Crystal; Symmetry; System; Functional; Remark; Formation energy with the Fermi level at midgap [eV]
Ba5Ta4O15; P-3m1; interstitial Cl, in the growth that favours it most; ML-r2SCAN with HSE06 band edges; further charges may be stable; 4.2